ML estimates for real and hypothetical materials:

Q: What does ML-r²SCAN give for the (010) face of K3AlO3 (P2_1/c) (from the bulk band edges)?
A: The ionization energy is 2.96 eV.

Task: estimate the ML-HSE06 result for the (11-20) surface of Sr6LuGa(BO3)6 (R-3) (from the bulk band edges).
Answer: ionization energy 5.02 eV

Q: What does ML-HSE06 give for the (001) face of K4InO3 (P-1) (from the bulk band edges)?
A: The ionization energy is 2.41 eV.

Q: What does ML-r²SCAN give for the (41-50) face of Li4LaSnHg (P6_3/m)?
A: The surface energy σ is 0.72 J/m^2.